Estimates from a network trained on simulations for materials that may not exist:

[ML-r²SCAN with HSE06 band edges] GaSiCN (space group Pmm2, no. 25), silicon vacancy defect (VSi) (remark: further charges may be stable): ε(-1/0) − E_v = 1.38 eV
[ML-HSE] Zr2ZnF10 (space group C2/c, no. 15), fluorine vacancy defect (VF) (remark: further charges may be stable): ε(-1/0) − E_v = 7.28 eV
[ML-HSE] gamma-tricalcium orthophosphate, substitutional chlorine impurity at the oxygen site (ClO) (remark: further charges may be stable): ε(-1/0) − E_v = 4.92 eV
[ML-r²SCAN+rVV10 with HSE06 band edges] InAlSb2 (space group R3m), Mg on Al's site (remark: further charges may be stable): ε(-1/0) − E_v = 0.03 eV
[ML-r²SCAN with HSE06 band edges] ZnYPO (space group R-3m, no. 166), substitutional cobalt impurity at the zinc site (CoZn) (remark: further charges may be stable): ε(-1/0) − E_v = 0.88 eV
[ML-HSE] SnIn2MgN4 (space group Pmn2_1, no. 31), substitutional silicon impurity at the nitrogen site (SiN) (remark: further charges may be stable): ε(-1/0) − E_v = 1.66 eV
[ML-r²SCAN with HSE06 band edges] Ge5Si11 (space group P1, no. 1), substitutional antimony impurity at the germanium site (SbGe) (remark: further charges may be stable): ε(-1/0) − E_v = 1.30 eV
[ML-HSE] K2Sr8Te9 (space group P4/nmm), Sr on Te's site (remark: further charges may be stable): ε(-1/0) − E_v = 2.38 eV
[ML-HSE] BiNaTe2 (space group Fd-3m, no. 227), tellurium antisite on the sodium site (TeNa) (remark: further charges may be stable): ε(-1/0) − E_v = 1.18 eV
[ML-HSE] Li3P11 (space group Cm, no. 8), substitutional nickel impurity at the lithium site (NiLi) (remark: further charges may be stable): ε(-1/0) − E_v = 1.61 eV
[ML-HSE] spinel Sc2ZnO4, substitutional sulfur impurity at the oxygen site (SO) (remark: further charges may be stable): ε(-1/0) − E_v = 5.05 eV
[ML-HSE] CuLaO2 (space group R-3m, no. 166), substitutional phosphorus impurity at the oxygen site (PO) (remark: further charges may be stable): ε(-1/0) − E_v = 1.98 eV